Surrogate-model predictions for materials that may not exist (not simulated directly):

Formula; Method; Remark; Valence offset (film less substrate) [eV]
KLuS2(0001)/Sc2Si2O7(110) heterojunction; ML-r2SCAN+rVV10 with HSE06 band edges; -; 5.01
MgO(100)/AlAsO4(01-12) heterojunction; ML-r2SCAN+rVV10 with HSE06 band edges; -; 1.40
Zn2SnO4(101) [spinel (111)]/cubic HfO2(111) heterojunction, lattice match 2; ML-r2SCAN+rVV10 with HSE06 band edges; -; 1.90
AlN(10-10)/Si(100) heterojunction, lattice match 2; ML-r2SCAN+rVV10 with HSE06 band edges; -; -2.83
P42/mnm SnO2(110) on F-43m TbNiSb(100); ML-r2SCAN+rVV10 with HSE06 band edges; 4f levels left out; -3.25
Ga2AsP(001) [zincblende (100)]/CaF2(111) heterojunction; ML-r2SCAN+rVV10 with HSE06 band edges; -; 5.90
trigonal Si3N4(10-10)/MgAl2O4(110) heterojunction, lattice match 2; ML-r2SCAN+rVV10 with HSE06 band edges; -; 2.10
YPO4(110)/RbCaF3(100) heterojunction; ML-r2SCAN+rVV10 with HSE06 band edges; -; 1.75
Pnnm InS(100) on P-421m BaSe3(001); ML-r2SCAN+rVV10 with HSE06 band edges; -; -0.33
LiTa3O8(110)/CaF2(110) heterojunction; ML-r2SCAN+rVV10 with HSE06 band edges; -; 1.67
Fm-3m KF(100) on R-3c NaNO3(11-20); ML-r2SCAN+rVV10 with HSE06 band edges; -; -0.46
ZnGeP2(100)/SrBr2(001) heterojunction; ML-r2SCAN+rVV10 with HSE06 band edges; -; 2.04
Sc2S3(001)/Ga2AsP(001) [zincblende (100)] heterojunction; ML-r2SCAN+rVV10 with HSE06 band edges; -; -1.24
Na2S(111)/In2Ge2O7(010) heterojunction; ML-r2SCAN+rVV10 with HSE06 band edges; -; 1.51
P-3m1 Nd2O3(0001) on P-43m Cu3NbSe4(110); ML-r2SCAN+rVV10 with HSE06 band edges; 4f levels left out; -1.75
R-3m CaCN2(11-20) on R-3c AlF3(01-12); ML-r2SCAN+rVV10 with HSE06 band edges; -; 5.74
rhombohedral CuAlO2(01-12)/Si(100) heterojunction, lattice match 2; ML-r2SCAN+rVV10 with HSE06 band edges; -; -1.54
Ca2Si(011)/GdTaO4(001) heterojunction; ML-r2SCAN+rVV10 with HSE06 band edges; 4f levels left out; 4.93
BP(110)/Lu2WO6(100) heterojunction; ML-r2SCAN+rVV10 with HSE06 band edges; -; 3.33
F-43m ZnTe(110) on R-3m Ca2PI(0001); ML-r2SCAN+rVV10 with HSE06 band edges; -; 0.16
ZnTe(110)/BaSnO3(110) heterojunction; ML-r2SCAN+rVV10 with HSE06 band edges; -; 2.74
Ca4Sb2O(001)/ThSe2(101) heterojunction; ML-r2SCAN+rVV10 with HSE06 band edges; -; 1.09
Ba2ZnN2(001)/ScNiSb(100) heterojunction, lattice match 3; ML-r2SCAN+rVV10 with HSE06 band edges; -; -0.50
rhombohedral InSe(0001)/CoAl2O4(100) heterojunction; ML-r2SCAN+rVV10 with HSE06 band edges; -; 1.84
Pna21 BeSiN2(100) on F-43m AlP(110); ML-r2SCAN+rVV10 with HSE06 band edges; -; -1.54
PbI2(0001) [4H polytype]/MgO2H2(0001) heterojunction; ML-r2SCAN+rVV10 with HSE06 band edges; -; -0.94
BiSe2(10-1)/Zr3GeO8(101) heterojunction; ML-r2SCAN+rVV10 with HSE06 band edges; -; 2.69
Cu3TaSe4(110)/In2Ge2O7(111) heterojunction; ML-r2SCAN+rVV10 with HSE06 band edges; -; 2.76
BaZnO2(01-12)/YNiBi(100) heterojunction; ML-r2SCAN+rVV10 with HSE06 band edges; -; -3.15
Ibam Ba2ZnBi2(110) on Fd-3m Si(111); ML-r2SCAN+rVV10 with HSE06 band edges; -; 0.63
I-42m Cu2ZnSiTe4(110) on Pnma Ca2Ge(001); ML-r2SCAN+rVV10 with HSE06 band edges; -; -0.69
AgCuS(110)/PbZrO3(100) heterojunction; ML-r2SCAN+rVV10 with HSE06 band edges; -; 1.20